Surrogate-model predictions

Within ML-estimated HSE, In migration by the vacancy mechanism in SiC [P63mc] (4H, on Si's site, paired with a vacancy of Si, charge -2) is found to have a migration barrier of 3.76 eV.
Vacancy-mediated Cu diffusion on the B sublattice in zinc-blende BAs (q = 0) was studied in ML-predicted r²SCAN, where its migration barrier equals 3.06 eV.
Fe migration by the interstitial mechanism in HfO2 [Pca21] (polar orthorhombic, charge +2) was studied in estimated r²SCAN, where its migration barrier equals 2.66 eV.
Within surrogate r²SCAN, vacancy-mediated vanadium diffusion on the N sublattice in WC-type TaN is found to have a migration barrier of 4.62 eV.
Within ML-HSE, Be migration by the interstitial mechanism in YOF [R-3m] (rhombohedral, charge +2) is found to have a migration barrier of 1.12 eV.
Within ML-predicted HSE, vacancy-mediated P diffusion on the O sublattice in wurtzite BeO (q = +1) is found to have a migration barrier of 2.84 eV.
Migration of the Ar interstitial in bixbyite Y2O3 (q = 0) was studied in ML-estimated HSE, where its migration barrier equals 1.29 eV.
Vacancy-mediated Cl diffusion on the O sublattice in tetragonal ZrO2 (q = -1) was studied in ML-predicted r²SCAN, where its migration barrier equals 2.92 eV.